Ge3SiO8 [P3221, trigonal], substitutional Al on the Si site (Al_Si) | ML-DD-RSH-CAM (remark: further charges may be stable) | transition level above valence band (0/-1) 3.45 eV
Zr6RhBi2 [P-62m], (0001) surface | ML-r²SCAN | work function 3.34 eV
Pd14ZrSc [P4/mmm, tetragonal], (111) face | an ML model of the study of adsorption in HSE06 (starting from r2SCAN's structures) | adsorption energy of H by HSE06 -0.81 eV
AlAs [F-43m], C on As's site, in the growth that favours it most | ML-r2SCAN with HSE06 band edges (remark: further charges may be stable) | formation energy with Fermi level in mid gap 1.07 eV
PbI2(0001)/ZnGeO3(0001) heterojunction | ML-r2SCAN+rVV10 with HSE06 band edges | valence offset (film less substrate) 0.56 eV
amorphous Te79Ge11Sb5S5 | an ML model of a learned potential | density 5.50 g/cm³
AgW3 [Imma], (121) surface | ML-r²SCAN | work function 4.61 eV
MgK2Rb2Sb2 [R-3m, rhombohedral] | ML-r2SCAN+rVV10 | mean electron mass 0.223 m_e
Al0.9375Ga0.0625P/GaAs0.25P0.75, strained to GaAs (110) | ML-HSE06 + SOC (remark: this method failed a lab check) | hole barrier from the first layer into the second -0.66 eV
BiAl0.75Lu0.25O3/Sr0.5Pb0.5TiO3 on NdGaO3(001) | an ML model of a dielectric-dependent hybrid + SOC (remark: this method failed a lab check) | electron barrier from the first layer into the second -0.24 eV
Ta(110)/GaF3(10-11) interface, fit 2 | ML-r2SCAN+rVV10 with HSE06 band edges (remark: this method failed a lab check) | electron barrier 1.25 eV
RuTiAs [Pnma, orthorhombic], pair of Ru_As and As_Ru antisite defects, charge: 0 | ML-r²SCAN | energy to exchange two nearby atoms 2.27 eV
MgS0.75Se0.0625Te0.1875/InP on In0.75Al0.25As(001) | ML-HSE06 + SOC (remark: this method failed a lab check) | electron barrier from the first layer into the second -0.94 eV
Zr3Au on AlGaN2(10-10) | ML-r2SCAN with HSE06 band edges (remark: this method failed a lab check) | electron barrier 1.55 eV
Ru2B3/Si(110) interface | ML-r²SCAN | interface energy 0.81 J/m²
In0.25Al0.75N/In0.3125Al0.4375Ga0.25N on GaN(0001) | ML-HSE06 + SOC (remark: this method failed a lab check) | electron barrier from the first layer into the second -0.48 eV
La3FAg5 [P63/mcm], Ag and F on each other's sites, charge: 0 | ML-r2SCAN+rVV10 | energy to exchange two nearby atoms 1.03 eV
SrBiBS4 [P21/m], Ge on B's site, in the growth that favours it most | ML-r2SCAN+rVV10 with HSE06 band edges (remark: further charges may be stable) | formation energy with Fermi level in mid gap 0.43 eV
rutile-type ZnF2(110)–CuZn(110) interface | ML-r2SCAN+rVV10 (remark: this method failed a lab check) | work of separation 0.64 J/m²
Cu5AgBe4 [Cm], (11-1) surface | ML-r²SCAN | work function 4.57 eV
Mn2HgCuO6 [C2/m, monoclinic], 300 K | ML-r2SCAN+U | isotopically pure lattice thermal conductivity 25.9 W/(m K)
Ba4As6N12S [P-4, tetragonal] | ML-r2SCAN+rVV10 | shear modulus 43.9 GPa
Pt3Ba2Ge5 [Ibam, orthorhombic] | ML-r²SCAN | energy of formation -0.74 eV/atom
RbTmS2(10-11)/CdZnTe2(100) [zincblende (110)] heterojunction | ML-r2SCAN+rVV10 with HSE06 band edges (remark: 4f levels left out) | valence offset (film less substrate) -1.06 eV
amorphous Te49Ge21As19Se11 | an ML model of a learned potential | density 5.06 g/cm³
Sc2InO [P63/mmc], (10-10) surface | an ML model of the study of adsorption in HSE06+D4 (starting from r2SCAN+rVV10's structures) | adsorption energy of CO by HSE06+D4 -1.43 eV
CoHfAs [Pnma, orthorhombic] | ML-r²SCAN | phonon-limited resistivity at 300 K 61 μΩ cm
Ga5RuO4 [P2/m] | ML-r²SCAN | shear modulus 58 GPa
BiBa2Cl [R-3m, rhombohedral] | ML-r2SCAN+rVV10 | bulk modulus 25.7 GPa
Sc2Te3 [R-3m] | ML-r²SCAN | shear modulus 14.2 GPa
NaNbO3/BiSc0.25Lu0.75O3, strained to PbZr0.25Ti0.75O3 (001) | an ML model of a dielectric-dependent hybrid + SOC (remark: this method failed a lab check) | hole barrier from the first layer into the second -0.93 eV
amorphous Sc0.6Mg0.4O1.3 on top of GaSb | ML-r2SCAN with hybrid band edges (remark: a learned potential made the glass; this method failed a lab check) | electron barrier 2.30 eV